Machine-learning estimates

With ML-r²SCAN, we obtain for Sr$_4$SnZn$_3$ [#25] a shear modulus G of 15.3 GPa. With ML-r2SCAN+rVV10 with HSE06 band edges, we obtain for the MgCl$_2$(0001)/trigonal Pr$_2$O$_3$(0001) interface (remark: 4f levels left out) a VBO (MgCl$_2$ relative to Pr$_2$O$_3$) of -2.69 eV. With ML-r²SCAN, we obtain for amorphous SiLaON (25 at.% Si, 11.2 at.% La, 57.4 at.% O and 6.4 at.% N) (remark: a learned potential made the glass) an E$_{form}$ of -2.97 eV per atom. Calculations on ZnSbSe$_4$ [#10] with ML-r2SCAN+rVV10 yield a heat of formation of -0.25 eV per atom. Calculations on Li2CrV2Se6 [C2/m] with ML-HSE yield a predicted band gap of 0.47 eV. Calculations on Al$_5$SbGa$_5$ [#189] with ML-HSE yield a predicted band gap of 0.00 eV. With ML-r²SCAN, we obtain for the Be–Se antisite pair in Be$_3$Se$_2$ [#155] (charge: 0) an energy required to interchange two atoms on nearby lattice sites of 5.42 eV. With ML-r2SCAN+rVV10, we obtain for a neutral O vacancy in GdVO4 [I41/amd] (O-rich) a formation energy of 5.80 eV. With ML-HSE, we obtain for Ti$_{\mathrm{Ga}}$ in Sr$_3$Ga$_2$As$_4$ [#15] (remark: further charges may be stable) a (+1/0) level relative to the valence band maximum of 0.54 eV. With ML-r²SCAN, we obtain for Y$_4$Th$_3$Te$_{12}$ [#57] (remark: without LO-TO splitting) an ω$_{max}$(Γ) of 186 cm^-1. With ML-HSE, we obtain for CsCuUSe$_3$ [#63] a predicted band gap of 2.04 eV. With ML-r²SCAN, we obtain for Sc$_3$Cu$_2$Ga$_4$ [#12] a shear modulus G of 65 GPa. Calculations on amorphous Y-Zr-Si-O (cation ratio Y:Zr:Si = 78:15:7) with ML-r²SCAN (remark: a learned potential made the glass) yield a static relative permittivity ε$_r$ of 18.5. With ML-r2SCAN+rVV10 with HSE06 band edges, we obtain for TiS$_2$/GeSe monolayer (remark: this method failed a lab check) a Schottky barrier to the conduction band of 1.83 eV. Calculations on BiNbO$_3$(O$_2$) [#14] with ML-r2SCAN+rVV10 yield a hole effective mass of 4.5 m₀. Calculations on amorphous silicon zirconium aluminum oxide (Si$_{0.63}$Zr$_{0.23}$Al$_{0.14}$O$_{1.93}$) with ML-r²SCAN (remark: a learned potential made the glass) yield a static relative permittivity ε$_r$ of 6.58. With ML-HSE, we obtain for Cr on Al's site in Ag2GaAlO4 [P-3m1] (remark: further charges may be stable) a (+1/0) level relative to the valence band maximum of 0.47 eV. Calculations on Nb$_2$WSi$_6$ [#21] with ML-r²SCAN yield an ω$_p$ of 2.66 eV. Calculations on amorphous Se-Sb-Si (19 at.% Sb and 5 at.% Si, balance Se) with ML-HSE (remark: a learned potential made the glass) yield a predicted band gap excluding tail states of 1.66 eV. Calculations on amorphous Al39W26C19H16 at 1.835 g/cm³ with ML-r2SCAN+rVV10 (remark: a learned potential made the glass) yield an E$_{form}$ of 0.15 eV per atom. With ML-r2SCAN+rVV10, we obtain for HoHg(100) on top of Ru(0001) (remark: this method failed a lab check) a work per unit area to separate the interface into two free surfaces of 3.98 J/m². With ML-HSE06 + SOC, we obtain for the In$_{0.5}$Ga$_{0.5}$As$_{0.0625}$Sb$_{0.9375}$/Hg$_x$Mg$_{1-x}$Se (x = 0.0625) interface, (110) orientation, at the in-plane lattice constant of In$_{0.3125}$Ga$_{0.6875}$Sb (remark: this method failed a lab check) a VBO (In$_{0.5}$Ga$_{0.5}$As$_{0.0625}$Sb$_{0.9375}$ relative to Hg$_{0.0625}$Mg$_{0.9375}$Se) of 2.08 eV. With ML-r²SCAN, we obtain for Nb3Ni9Pd8Au12 [P-4m2] a bulk modulus K of 181 GPa. With ML-r2SCAN+rVV10, we obtain for amorphous lanthanum zirconium scandium oxide (La$_{0.59}$Zr$_{0.25}$Sc$_{0.16}$O$_{1.625}$) (remark: a learned potential made the glass) an E$_{form}$ of -3.73 eV per atom. With ML-r²SCAN, we obtain for neutral V$_{\mathrm{Sc}}$ in ScCo$_4$Au [#216] (at the Sc-rich extreme) a formation energy of 3.16 eV. With ML-r²SCAN, we obtain for Sr$_{19}$O$_{18}$(O$_2$) [#85] a bulk modulus K of 86 GPa. With ML-r2SCAN+rVV10, we obtain for Cu$_3$TaSe$_4$(100) on top of NaCl(100) (remark: this method failed a lab check) a work per unit area to separate the interface into two free surfaces of 0.55 J/m². Calculations on Zr on Dy's site in KDyTe2 [R-3m] with ML-r2SCAN+rVV10 with HSE06 band edges (remark: further charges may be stable; 4f levels left out) yield a (0/-1) level relative to the valence band maximum of 1.91 eV. With ML-HSE06 + SOC, we obtain for the In$_{0.125}$Al$_{0.6875}$Ga$_{0.1875}$N/Al$_x$Ga$_{1-x}$N (x = 0.5625) interface, (10$\bar{1}$0) orientation, at the in-plane lattice constant of GaN (remark: this method failed a lab check) a CBO (Al$_{0.5625}$Ga$_{0.4375}$N relative to In$_{0.125}$Al$_{0.6875}$Ga$_{0.1875}$N) of 0.24 eV. Calculations on Ni$_3$Cu [#44] with ML-r²SCAN yield an intrinsic resistivity at 300 K of 3.24 μΩ·cm. Calculations on a (11$\bar{1}$)-oriented Ag$_2$CdGeS$_4$ surface [#14] with ML-r²SCAN yield an E$_{surf}$ of 0.28 J/m². Calculations on amorphous zirconium hafnium lanthanum titanium oxide (Zr$_{0.65}$Hf$_{0.22}$La$_{0.08}$Ti$_{0.05}$O$_{1.96}$) with ML-r2SCAN with HSE06's shift (remark: a learned potential made the glass; this method failed a lab check) yield a predicted Tauc gap of 4.78 eV.